Properties predicted by machine learning for known or invented materials.

crystal & space group & case & method & remark & result \\
\hline
Cd₄MgTe₅ & P3m1, #156 & Mg-site vacancy (VMg) & ML-r2SCAN with HSE06 band edges & further charges may be stable & transition level above valence band (0/-1) 0.43 eV \\
Ag₈CaIn₈Mg₁₅Te₃₂ & I4̄, #82 & (100) facet & ML-r²SCAN & - & surface energy 0.43 J/m² \\
MnN₄VZn₃ & P4̄3m, #215 & - & ML-r²SCAN & - & formation energy -0.40 eV per atom \\
AgBiTe₂ & P4̄2₁m, #113 & - & ML-r2SCAN+rVV10 & without LO-TO splitting & highest zone-center phonon 134 cm⁻¹ \\